# Learned estimates of DFT results for real and hypothetical materials

crystal	symmetry	case	theory	electron work function [eV]
Y3CuGe2	No. 62	(100) surface	ML-r2SCAN	3.46
Pd5TlSe	No. 123	(312) surface	ML-r2SCAN	4.59
ThAu2Sn	No. 194	(10-11) surface	ML-r2SCAN	3.91
Y2Sc2NiAg	P63/mmc	(21-30) surface	ML-PBEsol	3.20
Y4InSn3Pt24	P4/mmm	(103) surface	ML-r2SCAN	4.55
Sm2Ir2Cu	Immm	(011) surface	ML-r2SCAN	3.43
Ba2AlAg2Ge8Au6	No. 8	(011) surface	ML-r2SCAN	3.96
HgSn3SbAs	No. 11	(210) surface	ML-r2SCAN+rVV10	4.26
CaCu4Si3	No. 123	(101) surface	ML-r2SCAN	3.05
BaLa2Ga6	No. 191	(10-10) surface	ML-r2SCAN	2.75
CoIrAu4	No. 140	(001) surface	ML-r2SCAN+rVV10	5.01
Fe3Co2B3	No. 121	(102) surface	ML-r2SCAN	4.77